Learned estimates of DFT results for possibly hypothetical materials

Pm-3m RuAl(111) on F-43m BAs(110) / ML-r²SCAN+rVV10 (remark: this method failed a lab check) / work of separation: 3.52 J/m2
HfGa6Si3Rh6(101) surface (space group I4/mmm, tetragonal) / ML-RPBE / adsorption energy of atomic hydrogen at the GGA-RPBE level: -0.30 eV
monoclinic TaAs2(20-1)/tetragonal Ba3TiS5(001), coincidence cell 2 / ML-r²SCAN+rVV10 (remark: this method failed a lab check) / work of separation: 0.81 J/m2
Cs2Li2PuSe4 (space group C2/m, monoclinic) / ML-r²SCAN+rVV10 / formation energy: -1.58 eV/atom
TiRe/Si(001), with segregated Al / ML-r²SCAN with HSE06 band edges (remark: this method failed a lab check) / n-type barrier height: 0.35 eV
amorphous Si0.47Al0.44B0.09O0.473N0.841 / ML-r²SCAN+rVV10 (remark: a learned potential made the glass) / Young's modulus E: 194 GPa
Na2Zn3F8 (space group C2/m, monoclinic) / ML-r2SCAN / bulk modulus K: 54 GPa
Zr33WN45 (space group Pnc2) / ML-r2SCAN / predicted electronic band gap: 0.00 eV
amorphous Ge25B8Nb1S66 / ML-r²SCAN with HSE06's shift (remark: a learned potential made the glass; this method failed a lab check) / predicted E_Tauc: 2.25 eV
Ge2RuO6 (space group P42/mnm, tetragonal), V_O (q = 0), oxygen-rich environment / ML-r2SCAN / ΔEf: 4.21 eV
amorphous 26.4Ta2O5-40ZrO2-18.4Y2O3-15.2Sc2O3 (mol%) / ML-r²SCAN+rVV10 (remark: a learned potential made the glass) / Young's modulus E: 120 GPa
Ti3IrO(210) surface (space group Pnma, orthorhombic) / ML-r2SCAN / surface energy: 2.10 J/m2
LiPdCd3 (space group Cmcm), (021) surface / ML-r2SCAN / vacuum work function: 3.63 eV
In0.6875Al0.25Ga0.0625As/Al0.1875Ga0.8125As0.6875Sb0.3125 heterojunction, (001) orientation, at the in-plane lattice constant of In0.125Ga0.875As / ML-HSE06+SOC (remark: this method failed a lab check) / valence band step from Al0.1875Ga0.8125As0.6875Sb0.3125 to In0.6875Al0.25Ga0.0625As: -0.26 eV
CrVW2O8 (space group Cmmm, orthorhombic) / ML-r²SCAN+U / bulk modulus K: 240 GPa
LiPaCS (space group Fmm2, orthorhombic) / ML-r2SCAN (remark: without LO-TO splitting) / top zone-centre optical mode: 643 cm^-1
monoclinic AlNbO4(001)/hexagonal LiO(0001) interface / ML-r²SCAN+rVV10 with HSE06 band edges / valence band step from LiO to AlNbO4: -3.18 eV
rhombohedral RbPrSe2(10-14)/rutile RuO2(100) / ML-r²SCAN+rVV10 (remark: this method failed a lab check) / work of separation: 0.97 J/m2
SrMn(SO4)2 (space group R3, rhombohedral) / ML-r²SCAN+U+rVV10 / formation energy: -2.16 eV/atom
amorphous Hf62Si29Ba9 oxide / ML-r2SCAN (remark: a learned potential made the glass) / static relative permittivity: 12.8
C15H13ClN2O (space group P21, monoclinic) / ML-r²SCAN+rVV10 / mh*: 9.1 m0
Na6Cd2Br3F7 (space group Pm), (21-1) surface / ML-r²SCAN+rVV10 / surface energy: 0.43 J/m2
K5Ag3Hg4Br19 (space group C2/m) / ML-r²SCAN+rVV10 / formation energy: -0.95 eV/atom
InxAl1−xP (x = 0.6875)/In0.3125Al0.625Ga0.0625As heterojunction, (001) orientation, at the in-plane lattice constant of InP / ML-HSE06+SOC (remark: this method failed a lab check) / conduction band step from In0.6875Al0.3125P to In0.3125Al0.625Ga0.0625As: -0.01 eV